Surrogate-model predictions

* niobium arsenide (103)/gadolinium tantalate (010) junction: ML-predicted r2SCAN+rVV10 (remark: this method failed a lab check: work of separation) work of separation 0.89 J/m²
* vanadium phosphide (10-10)/tantalum monoboride (001) junction: ML-predicted r2SCAN+rVV10 work of separation 3.12 J/m²
* Nb₃Pt (110)/scandium tantalate (010) junction: ML-predicted r2SCAN+rVV10 (remark: this method failed a lab check: work of separation) work of separation 1.9 J/m²
* bismuth iridate (100)/body-centered cubic tungsten (110) junction: ML-predicted r2SCAN+rVV10 work of separation 3.34 J/m²
* scandium trialuminide (110)/scandium digermanide (021) junction: ML-predicted r2SCAN+rVV10 work of separation 2.46 J/m²
* lead (100)/indium niobate (11-1) junction: ML-predicted r2SCAN+rVV10 (remark: this method failed a lab check: work of separation) work of separation 0.48 J/m²
* β-Co (110)/RbLaS₂ (10-14) junction: ML-predicted r2SCAN+rVV10 (remark: this method failed a lab check: work of separation) work of separation 1.13 J/m²
* Ti₅Te₄ (100)/potassium telluride (111) junction: ML-predicted r2SCAN+rVV10 (remark: this method failed a lab check: work of separation) work of separation 0.18 J/m²
* beryllium (0001)/zinc blende-type silicon carbide (110) stack: ML-predicted r2SCAN+rVV10 (remark: this method failed its lab check) work of separation 2.7 J/m²
* niobium ditelluride (10-1)/Hf₂N₂S (01-11) junction: ML-predicted r2SCAN+rVV10 (remark: this method failed a lab check: work of separation) work of separation 0.77 J/m²
* MgCu₂ (100)/tetragonal molybdenum dioxide (001) junction: ML-predicted r2SCAN+rVV10 work of separation 2.19 J/m²
* nickel subsulfide (01-12)/zirconium tritelluride (001) junction: ML-predicted r2SCAN+rVV10 work of separation 1.2 J/m²
* Pnma Ru2Si(010) on P63/mmc WB2(0001): ML-predicted r2SCAN+rVV10 work of separation 5.74 J/m²
* Pt₂Ge (10-10)/gallium phosphide (100) junction: ML-predicted r2SCAN+rVV10 (remark: this method failed a lab check: work of separation) work of separation 2.67 J/m²
* Im-3m Nb(110) on Pm-3m NiAl(110): ML-predicted r2SCAN+rVV10 work of separation 3.93 J/m²
* YNiSb (110)/silver aluminum selenide (101) junction: ML-predicted r2SCAN+rVV10 work of separation 1.54 J/m²
* P63/mmc Pr(0001) on I4/m Nb5Te4(110): ML-predicted r2SCAN+rVV10 work of separation 1.61 J/m²
* zinc oxide (0001)A/AgScSe₂ (10-10) junction: ML-predicted r2SCAN+rVV10 work of separation 1.22 J/m²
* I4/mmm TaNi2(112) on Pnnm NiSb2(010): ML-predicted r2SCAN+rVV10 work of separation 2.95 J/m²
* Gd₂BiO₂ (001)/scandium digermanide (001) junction: ML-predicted r2SCAN+rVV10 work of separation 2.14 J/m²
* palladium (100)/TbZn (110) junction: ML-predicted r2SCAN+rVV10 work of separation 4.19 J/m²
* lanthanum antimonide (100)/BaB₂Se₆ (001) junction: ML-predicted r2SCAN+rVV10 (remark: this method failed a lab check: work of separation) work of separation 0.48 J/m²
* dititanium oxide (10-10)/RbLuO₂ (0001) junction: ML-predicted r2SCAN+rVV10 (remark: this method failed a lab check: work of separation) work of separation 0.49 J/m²
* Hf₃Al₃C₅ (0001)/titanium monosilicide (110) junction: ML-predicted r2SCAN+rVV10 work of separation 2.37 J/m²
* tantalum (110)/InGaSb₂ (112) [zincblende (110)] junction: ML-predicted r2SCAN+rVV10 (remark: this method failed a lab check: work of separation) work of separation 2.39 J/m²
* LaPt₂ (111)/tantalum disilicide (0001) junction: ML-predicted r2SCAN+rVV10 work of separation 3.27 J/m²
* V₃Sn (110)/ditantalum nitride (10-10) junction: ML-predicted r2SCAN+rVV10 work of separation 5.28 J/m²
* tin (110)/hexagonal lanthanum (0001) junction: ML-predicted r2SCAN+rVV10 work of separation 2.39 J/m²
* holmium monotelluride (100)/aluminum antimonide (110) junction: ML-predicted r2SCAN+rVV10 (remark: this method failed a lab check: work of separation) work of separation 0.9 J/m²
* potassium fluoride (100)/barium zirconate (100) junction: ML-predicted r2SCAN+rVV10 work of separation 0.88 J/m²
* cadmium tin phosphide (101)/RbTmO₂ (0001) junction: ML-predicted r2SCAN+rVV10 work of separation 0.37 J/m²
* Pnma LaScO3(001) on Pnma LaLuO3(001): ML-predicted r2SCAN+rVV10 work of separation 3.13 J/m²